hexagonal Zr$_6$Sn$_2$As$_2$S$_5$ (#194) was studied in ML-DFT-HSE06, where its estimated band gap equals 0.00 eV. Within ML-DD-RSH-CAM with spin-orbit coupling, orthorhombic Rb$_5$Ag$_2$Sb$_3$Se$_{10}$ (#31) is found to have an estimated band gap of 2.41 eV. V4CdZn4 (I4mm) was studied in ML-DFT-HSE06, where its estimated band gap equals 0.00 eV. Within ML-DFT-HSE06, orthorhombic CaMgAl$_2$Ge$_2$N$_6$ (#26) is found to have an estimated band gap of 4.10 eV. Within ML-DFT-HSE06, hexagonal HoNb$_3$O$_6$ (#182) (remark: 4f levels left out) is found to have an estimated band gap of 2.15 eV. LiYMgAlN3 (C2/m) was studied in ML-DFT-HSE06, where its estimated band gap equals 3.39 eV. monoclinic In$_3$SnS$_6$ (#11) was studied in ML-DFT-HSE06, where its estimated band gap equals 0.00 eV. triclinic Ba$_2$CuIr$_3$O$_{12}$ (#2) was studied in ML-DFT-HSE06, where its estimated band gap equals 0.34 eV. tetragonal Sm$_2$Ta$_3$NbN$_6$ (#139) was studied in ML-DFT-HSE06 (remark: 4f levels left out), where its estimated band gap equals 0.00 eV. Within ML-DFT-HSE06, RbTe4 (P21/c) is found to have an estimated band gap of 0.89 eV. Within ML-DFT-HSE06, rhombohedral Ca$_2$GaSbO$_6$ (#146) is found to have an estimated band gap of 4.46 eV. orthorhombic Cs$_2$In$_2$Mg (#43) was studied in ML-HSEsol, where its estimated band gap equals 0.48 eV.